Estimates, from a fitted model

# ML-estimated forbidden gap [eV]; ML-estimated Debye temperature [kelvin]; ML-estimated melting point [kelvins]; ML-estimated Young's modulus [GPa]
K0.3Na0.7NiPO4 (No. 62) = 4.46 549 1504 120
TiMg0.7Ni0.3O3 = 2.93 663 1942 230
Na6ZnS4 = 3.44 335 1241 45
Si0.04Ge0.96S = 1.66 273 877 51
S4TeTl = 1.89 159 664 26
TbInSe3 = 1.45 203 1307 56
Al5As4P = 2.14 405 1991 110
CaCo3Rh4O12 = 0.64 483 1550 200
O6S8Tb = 3.11 232 608 27
Ag2AsBa2P = 0.90 241 1364 80
Ga5O12RbZn4 = 3.35 424 1732 130
In4LiTe8Tl3 = 0.89 139 932 34
MnO4Tm2 = 3.83 395 2162 160
SbPbI0.97Cl0.03O2 = 2.51 174 978 48
BiO8PSi2 = 4.78 452 1377 110
As4Ru = 0.31 410 1322 200
AlSe8V4 = 0.18 295 1442 90
Sr0.3Ba0.7As2O6 = 4.82 381 1352 100
C2Ir (No. 14) = 1.43 445 1878 320
Si4H4BrO = 2.76 271 567 25
CLiOS = 3.45 326 639 34
H6C8S4.5N2O1.5 = 1.96 252 547 16
K2Ca2SiGeSe7 = 2.52 200 1054 33
I12PbRb4Te3 (No. 62) = 1.46 109 719 16
Cs0.99Rb0.01F = 9.89 173 959 26
KGdHgTe3 = 1.66 136 1128 31
GaP0.19Sb0.81 = 0.85 289 1027 90
Ag0.9Na0.1Br (Fm-3m) = 2.42 141 690 23
BaV0.05Cr1.95SiS6 = 1.62 303 1540 69
HfMo1.75W0.25O8 = 3.21 339 1555 90
Ag2Se4SiSr = 1.60 183 1176 41
P2Sr4Te = 1.65 245 1764 63